Surrogate-model predictions

{"formula": "cubic LaZn(100)/cubic Ti₂C(100)", "xc": "ML-r²SCAN+rVV10", "work per unit area to separate the interface into two free surfaces [J/m^2]": 2.72}
{"formula": "Sc(0001) in contact with γ-LiAlO2-structured LiAlO₂(100)", "xc": "ML-r²SCAN+rVV10", "remark": "this method failed a lab check: a work of adhesion's change between two substrates", "reversible work per unit area to separate the interface into two free surfaces [J/m^2]": 1.04}
{"formula": "hexagonal Pt₂Ge(101̄1)/cubic V₃Ge(110)", "xc": "ML-r²SCAN+rVV10", "work per unit area to separate the interface into two free surfaces [J/m^2]": 5.29}
{"formula": "cubic RuAl(100)/tetragonal Pt₂Si(100)", "xc": "ML-r²SCAN+rVV10", "work per unit area to separate the interface into two free surfaces [J/m^2]": 4.16}
{"formula": "hexagonal Ti₅Si₃(101̄0)/cubic TbMg(100)", "xc": "ML-r²SCAN+rVV10", "work per unit area to separate the interface into two free surfaces [J/m^2]": 2.93}
{"formula": "cubic V₃Sn(110)/cubic LiZn(110)", "xc": "ML-r²SCAN+rVV10", "work per unit area to separate the interface into two free surfaces [J/m^2]": 2.94}
{"formula": "tetragonal Ti₄O₅(101)/tetragonal AgGaS₂(101)", "xc": "ML-r²SCAN+rVV10", "remark": "this method failed a lab check: work of separation", "work per unit area to separate the interface into two free surfaces [J/m^2]": 2.29}
{"formula": "Im-3m Nb(110) on P4/mmm NbIr(100)", "xc": "ML-r²SCAN+rVV10", "work per unit area to separate the interface into two free surfaces [J/m^2]": 5.38}
{"formula": "orthorhombic Cu₃Al(100)/tetragonal CuAu(101)", "xc": "ML-r²SCAN+rVV10", "work per unit area to separate the interface into two free surfaces [J/m^2]": 3}
{"formula": "Hf(0001) in contact with molybdenum disilicide-structured MoSi₂(110)", "xc": "ML-r²SCAN+rVV10", "remark": "this method has passed no lab check, and failed one on pairs that react", "reversible work per unit area to separate the interface into two free surfaces [J/m^2]": 4.34}
{"formula": "Pt₃Sn(111) in contact with CrB-structured NbB(111)", "xc": "ML-r²SCAN+rVV10", "remark": "this method has passed no lab check, and failed one on pairs that react", "reversible work per unit area to separate the interface into two free surfaces [J/m^2]": 3.91}
{"formula": "tetragonal Pt₂Si(101)/cubic KZnF₃(110)", "xc": "ML-r²SCAN+rVV10", "remark": "this method failed a lab check: work of separation", "work per unit area to separate the interface into two free surfaces [J/m^2]": 0.52}
{"formula": "hexagonal Tm(101̄0)/tetragonal Co₂B(110)", "xc": "ML-r²SCAN+rVV10", "work per unit area to separate the interface into two free surfaces [J/m^2]": 4.38}
{"formula": "cubic HfN(100)/tetragonal Ni₂B(101)", "xc": "ML-r²SCAN+rVV10", "work per unit area to separate the interface into two free surfaces [J/m^2]": 3.61}
{"formula": "Pm-3m ScPt3(110) on P63/mmc Hf(0001)", "xc": "ML-r²SCAN+rVV10", "work per unit area to separate the interface into two free surfaces [J/m^2]": 6.02}
{"formula": "Pm-3m YPt3(110) on Im-3m Fe(100)", "xc": "ML-r²SCAN+rVV10", "work per unit area to separate the interface into two free surfaces [J/m^2]": 3.99}
{"formula": "monoclinic Ni₃Sn₄(001)/tetragonal MgGeAs₂(001)", "xc": "ML-r²SCAN+rVV10", "remark": "this method failed a lab check: work of separation", "work per unit area to separate the interface into two free surfaces [J/m^2]": 1.5}
{"formula": "Pb(111) in contact with rock salt-structured KCl(110)", "xc": "ML-r²SCAN+rVV10", "remark": "this method failed a lab check: a work of adhesion's change between two substrates", "reversible work per unit area to separate the interface into two free surfaces [J/m^2]": 0.29}
{"formula": "hexagonal Cr₂AlC(101̄0)/cubic BeTe(110)", "xc": "ML-r²SCAN+rVV10", "remark": "this method failed a lab check: work of separation", "work per unit area to separate the interface into two free surfaces [J/m^2]": 0.67}
{"formula": "tetragonal Sn(101)/cubic YAg(111)", "xc": "ML-r²SCAN+rVV10", "work per unit area to separate the interface into two free surfaces [J/m^2]": 2.28}
{"formula": "hexagonal NbB₂(0001)/hexagonal Pd₂Si(112̄1)", "xc": "ML-r²SCAN+rVV10", "work per unit area to separate the interface into two free surfaces [J/m^2]": 4.11}
{"formula": "Fm-3m Cs2SnCl6(100) on P-3m1 SrMg2N2(10-11)", "xc": "ML-r²SCAN+rVV10", "work per unit area to separate the interface into two free surfaces [J/m^2]": 0.19}
{"formula": "cubic CoAl(111)/rhombohedral Bi(0001)", "xc": "ML-r²SCAN+rVV10", "work per unit area to separate the interface into two free surfaces [J/m^2]": 2.32}
{"formula": "monoclinic MoO₂(010)/cubic Rb₂O(110)", "xc": "ML-r²SCAN+rVV10", "remark": "this method failed a lab check: work of separation", "work per unit area to separate the interface into two free surfaces [J/m^2]": 1.07}